## Na1 Se3 Tb1 Zn1 [Cmcm]
ML-r2SCAN results
isochoric specific heat at 298 K: 0.294 J/(g K)

## Au15 Si4 [I-43d]
ML-r2SCAN results
interband ε2 (0.75 eV): 64

## ScZrP2 [R3m]
ML-r2SCAN results
states at the Fermi level: 0.476 per eV per atom

## S2 Sc6 Si3 Te1 [C2/m]
ML-r2SCAN results
lowest plasma frequency: 2.29 eV

## Ga1 O1 Sc3 [Cmmm]
ML-r2SCAN results
longitudinal sound speed: 6.72 km/s

## InSb3S6 [P21/m], at 300 K
ML-r²SCAN+rVV10 results
lattice thermal diffusivity: 0.72 mm²/s

## Ag2 Al2 Cd3 O5 Se2 [I4/mmm], absolute temperature 300 K
ML-r2SCAN results
frequency below which heat is carried (90%): 354 cm-1

## monoclinic manganese thiogallate, absolute temperature 300 K
ML-r²SCAN+rVV10 results
isochoric heat capacity: 1.80 MJ/(m³ K)